Compound & Method & Unrelaxed work of adhesion [J m-2] \\
\hline
monolayer TiS$_{3}$ supported on VS$_{2}$ & ML-r2SCAN+rVV10 & 0.3 \\
monolayer Bi$_{2}$Te$_{3}$ supported on Pt(100) & ML-r2SCAN+rVV10 & 2.5 \\
monolayer BiOI supported on PdTe$_{2}$ & ML-r2SCAN+rVV10 & 0.2 \\
monolayer GaSe supported on Ga(010) & ML-r2SCAN+rVV10 & 0.3 \\
monolayer α-In$_{2}$Se$_{3}$ (octahedral In down) supported on Ca$_{2}$N & ML-r2SCAN+rVV10 & 2.8 \\
monolayer WS$_{2}$ supported on VN(100) & ML-r2SCAN+rVV10 & 0.6 \\
monolayer HfSe$_{2}$ supported on TaS$_{2}$ & ML-r2SCAN+rVV10 & 0.3 \\
monolayer α-In$_{2}$Se$_{3}$ (octahedral In down) supported on Y(0001) & ML-r2SCAN+rVV10 & 6.1 \\